{"compound": "paralaurionite (ClHOPb)", "system": "Te-on-O substitution, optimal growth conditions for forming the defect", "method": "ML-r2SCAN+rVV10 with HSE06 band edges", "remark": "further charges may be stable", "formation energy with Fermi level at valence band top (charge +2) [eV]": 0.20}
{"compound": "Pt₃Sb₂Se₈", "space_group": "#55", "system": "Pt interstitial, optimal growth conditions for forming the defect", "method": "ML-r2SCAN with HSE06 band edges", "remark": "further charges may be stable", "formation energy with Fermi level at valence band top (charge +2) [eV]": 0.97}
{"compound": "Ga₆O₁₄Sr₅", "space_group": "#14", "system": "Zn-on-Ga substitution, optimal growth conditions for forming the defect", "method": "ML-r2SCAN with HSE06 band edges", "remark": "further charges may be stable", "formation energy with Fermi level at valence band top (charge +2) [eV]": 0.63}
{"compound": "Ba₃PtS₄Se₂Zr", "space_group": "#9", "system": "S vacancy, optimal growth conditions for forming the defect", "method": "ML-r2SCAN with HSE06 band edges", "remark": "further charges may be stable", "formation energy with Fermi level at valence band top (charge +2) [eV]": 0.04}
{"compound": "HfO₂", "space_group": "#136", "system": "Hf vacancy, optimal growth conditions for forming the defect", "method": "ML-r2SCAN with HSE06 band edges", "remark": "further charges may be stable", "formation energy with Fermi level at valence band top (charge +2) [eV]": 6.54}
{"compound": "Be₃Mg₆Rb₂Se₁₄Zn₃", "space_group": "#2", "system": "Zn on the Mg site, optimal growth conditions for forming the defect", "method": "ML-r2SCAN+rVV10 with HSE06 band edges", "remark": "further charges may be stable", "formation energy with Fermi level at valence band top (charge +2) [eV]": 0.34}
{"compound": "Zr2WO4(AsO4)2", "space_group": "Pbcn", "system": "interstitial O, in the growth that favours it most", "method": "ML-r2SCAN with HSE06 band edges", "remark": "further charges may be stable", "formation energy with Fermi level at valence band top (charge +2) [eV]": 0.95}
{"compound": "AlInP₂", "space_group": "#122", "system": "P on the In site, optimal growth conditions for forming the defect", "method": "ML-r2SCAN with HSE06 band edges", "remark": "further charges may be stable", "formation energy with Fermi level at valence band top (charge +2) [eV]": -0.23}
{"compound": "CdMgSe₂", "space_group": "#122", "system": "Se vacancy, optimal growth conditions for forming the defect", "method": "ML-r2SCAN with HSE06 band edges", "remark": "further charges may be stable", "formation energy with Fermi level at valence band top (charge +2) [eV]": -0.69}
{"compound": "As₃RbSn₃", "space_group": "#62", "system": "As on the Sn site, optimal growth conditions for forming the defect", "method": "ML-r2SCAN with HSE06 band edges", "remark": "further charges may be stable", "formation energy with Fermi level at valence band top (charge +2) [eV]": 0.78}
{"compound": "S₃Se₃Y₄", "space_group": "#26", "system": "Y vacancy, optimal growth conditions for forming the defect", "method": "ML-r2SCAN+rVV10 with HSE06 band edges", "remark": "further charges may be stable", "formation energy with Fermi level at valence band top (charge +2) [eV]": 1.97}
{"compound": "Ba₂HLaO₃", "space_group": "#129", "system": "O vacancy, optimal growth conditions for forming the defect", "method": "ML-r2SCAN with HSE06 band edges", "remark": "further charges may be stable", "formation energy with Fermi level at valence band top (charge +2) [eV]": -5.58}